{"formula": "LiCuAs2", "sg": "Pna21", "case": "temperature: 300", "xc": "ML-DFT-r2SCAN", "mean lattice thermal conductivity with one isotope of each element at 300 K by the Boltzmann equation in r2SCAN [W/(m K)]": 4}
{"formula": "sphene (calcium titanium silicate)", "sg": "C2/c", "xc": "ML-PBE0", "estimated band gap [eV]": 5.5}